Estimates for ideal, clean interfaces

orthorhombic Sr2Sn(001) with an orthorhombic SRO(010) overlayer by ML-estimated r²SCAN+rVV10 (remark: this method failed a lab check: work of separation) → W_sep 2.9 J/m²
orthorhombic potassium cuprate(III) (010) with a perovskite Ti3AlC(100) overlayer by ML-estimated r²SCAN+rVV10 (remark: this method failed a lab check: work of separation) → W_sep 0.5 J/m²
cubic copper tantalum sulfide (110) with a hexagonal tungsten disulfide (0001) overlayer by ML-estimated r²SCAN+rVV10 → W_sep 0.4 J/m²
Pm-3m LuPd(100) on I4/mmm NbGa3(112) by ML-estimated r²SCAN+rVV10 → W_sep 3 J/m²
W(110) on SnO2(101) (rutile structure) by ML-estimated r²SCAN+rVV10 (remark: this method failed a lab check: a work of adhesion's change between two substrates) → W_sep 3.8 J/m²
hexagonal vanadium phosphide (10-10) with a hexagonal zirconium(10-10) overlayer by ML-estimated r²SCAN+rVV10 → W_sep 3.8 J/m²
CuPd(110) on top of lanthanum oxychloride (001) (matlockite type) by ML-estimated r²SCAN+rVV10 (remark: this method failed a lab check: a work of adhesion's change between two substrates) → W_sep 0.7 J/m²
tetragonal tantalum phosphide (101) with a tetragonal copper dialuminide (101) overlayer by ML-estimated r²SCAN+rVV10 → W_sep 2.6 J/m²
platinum(111) on top of yttrium orthoaluminate (100) (orthorhombic perovskite type) by ML-estimated r²SCAN+rVV10 (remark: this method failed a lab check: a work of adhesion's change between two substrates) → W_sep 1.4 J/m²
tetragonal lead chlorofluoride (001) with a trigonal SrMg2Bi2(0001) overlayer by ML-estimated r²SCAN+rVV10 → W_sep 0.5 J/m²
orthorhombic PtGeSe(100) with an orthorhombic SrN6(001) overlayer by ML-estimated r²SCAN+rVV10 → W_sep 0.6 J/m²
cubic titanium nitride (100) with a hexagonal PtSn(10-11) overlayer by ML-estimated r²SCAN+rVV10 → W_sep 2 J/m²
orthorhombic palladium monogermanide (011) with a trigonal tantalum hemicarbide (01-11) overlayer by ML-estimated r²SCAN+rVV10 → W_sep 2.6 J/m²
α-MoGe2(100) with a CsCl-type TmTl(111) overlayer by ML-estimated r²SCAN+rVV10 → W_sep 2.5 J/m²
fcc palladium(111) with a cubic V3Ge(100) overlayer by ML-estimated r²SCAN+rVV10 → W_sep 4.5 J/m²
tungsten(110) on top of yttrium monosilicide (010) (CrB type) by ML-estimated r²SCAN+rVV10 (remark: this method has passed no lab check, and failed one on pairs that react) → W_sep 2.7 J/m²
cubic FeNi3(111) with a cementite-type Cr3C(010) overlayer by ML-estimated r²SCAN+rVV10 → W_sep 5.6 J/m²
Cu3Au(111) on top of sodium tantalate (001) (orthorhombic perovskite type) by ML-estimated r²SCAN+rVV10 (remark: this method failed a lab check: a work of adhesion's change between two substrates) → W_sep 0.8 J/m²
hexagonal hafnium(10-11) with a monoclinic Pt5Se4(001) overlayer by ML-estimated r²SCAN+rVV10 → W_sep 3.3 J/m²
rock-salt terbium arsenide (100) with a cubic LaRh2(100) overlayer by ML-estimated r²SCAN+rVV10 → W_sep 2.2 J/m²
cubic zirconium dodecaboride (100) with an orthorhombic Nb5B6(010) overlayer by ML-estimated r²SCAN+rVV10 → W_sep 4.3 J/m²
cubic germanium telluride (110) with a tetragonal niobium arsenide (101) overlayer by ML-estimated r²SCAN+rVV10 (remark: this method failed a lab check: work of separation) → W_sep 1.6 J/m²
monoclinic magnesium metavanadate (001) with an orthorhombic SrSn(010) overlayer by ML-estimated r²SCAN+rVV10 (remark: this method failed a lab check: work of separation) → W_sep 1.2 J/m²
rock-salt potassium fluoride (100) with a triclinic HZO(110) [baddeleyite (110)] overlayer by ML-estimated r²SCAN+rVV10 → W_sep 0.8 J/m²
orthorhombic BaAg2(112) with a cubic ZrRu(110) overlayer by ML-estimated r²SCAN+rVV10 → W_sep 2 J/m²
cubic ZrIr3(100) with a hexagonal hafnium(10-10) overlayer by ML-estimated r²SCAN+rVV10 → W_sep 6 J/m²
L12 ScRh3(111) with a cubic MgPd(100) overlayer by ML-estimated r²SCAN+rVV10 → W_sep 3.2 J/m²
cubic sodium chloride (110) with a B2 ErMg(110) overlayer by ML-estimated r²SCAN+rVV10 (remark: this method failed a lab check: work of separation) → W_sep 0.8 J/m²
strontium(111) on top of Co-ended cobalt monosilicide (111) (FeSi type) by ML-estimated r²SCAN+rVV10 (remark: this method has passed no lab check, and failed one on pairs that react) → W_sep 2.2 J/m²
tetragonal Hf3Ge2(110) with a B2 YAg(100) overlayer by ML-estimated r²SCAN+rVV10 → W_sep 3.4 J/m²
pyrite-type platinum diarsenide (100) with a hexagonal SrAgP(10-10) overlayer by ML-estimated r²SCAN+rVV10 → W_sep 1 J/m²
rhombohedral Ba2PCl(10-14) with a tetragonal Na2HgO2(001) overlayer by ML-estimated r²SCAN+rVV10 → W_sep 0.6 J/m²